1. Sc-Co-Mg compound Sc₃CoMg₃ (C2/m, no. 12): ML-r²SCAN formation energy -0.05 eV per atom
2. Nb₃TaN₂ (niobium tantalum nitride) (Cmcm, no. 63), neutral vacant nitrogen site, at the N-rich extreme: ML-r²SCAN energy of formation 2.93 eV
3. C₁₄H₁₂CuP₆VO₂ (C2/c, no. 15): ML-r2SCAN+rVV10 incompressibility 15.6 GPa
4. Ti-Al-Bi compound Ti₆AlBi₂ (P-62m, no. 189): ML-r²SCAN plasma energy 1.28 eV
5. In₃SnO₆ (indium tin oxide) (Ia-3, no. 206), (111)-oriented surface: ML-r²SCAN r2SCAN-calculated adsorption energy E_ads for NH₃ -0.92 eV
6. Pm-3m SrTiO3(100) on I4/mmm RbAgO(110): ML-r2SCAN+rVV10 (remark: this method failed a lab check) W_sep 1.38 J/m2
7. Cu-Ga compound Cu₅Ga₄ (P-1, no. 2): ML-r²SCAN (remark: without LO-TO splitting) top zone-centre optical mode 245 cm^-1
8. CaGe(PO₄)₂(101) slab (C2/m, no. 12), from the bulk band edges: ML-r²SCAN ionization potential 8.12 eV
9. amorphous Ta88Lu12 oxynitride with 24% N: ML-r2SCAN+rVV10 (remark: a learned potential made the glass) E 119 GPa
10. P-43m Cu₃TaS₄(100) on Pnma Sb₂S₃(100): ML-r2SCAN+rVV10 with HSE06 band edges valence band discontinuity ΔEv (positive if higher in Cu₃TaS₄) 0.36 eV
11. ZnTe₀.₃₇₅S₀.₆₂₅/Ga₀.₅In₀.₅As heterojunction, pseudomorphic on GaAs(001): ML-HSE06 + spin-orbit coupling (remark: this method failed a lab check) valence band discontinuity ΔEv (positive if higher in ZnS₀.₆₂₅Te₀.₃₇₅) -0.60 eV
12. Tl2Ag9Al (P4/mmm): ML-r²SCAN plasma energy 6.88 eV